Throughout this document, values are a machine-learned model's estimates of what the named functional would produce, not calculations or measurements. Some random noise has been added.

For a single Co interstitial attached to the vacancy-centred AlV cluster in Si, the ML-HSE06 capture energy (drop in energy on adding one neutral interstitial to the neutral cluster) is about 3.22 eV.
As for the defect in silicon made by adding the S interstitial to the Se2V complex, the interstitial detachment energy (cost of moving the added interstitial far from the cluster, all species neutral) with ML-HSE06 comes out at about 3.7 eV.
Applied to a single N interstitial adjacent to substitutional Nb in Si (Fd-3m), ML-HSE06 gives the defect binding energy (pair and separate parts all uncharged, positive means bound) as 2.81 eV.
The ML-HSE06 prediction for the pair binding strength (energy by which the neutral pair lies below its separate neutral constituents) of a complex of the C interstitial and the H_Ge substitutional defect at nearest-neighbour separation in SiGe (F-43m) is 3.6 eV.
In ML-HSE06, the neutral-interstitial binding energy associated with one S atom in an interstitial position added to the dopant-decorated vacancy TeV in silicon is about 4.56 eV.
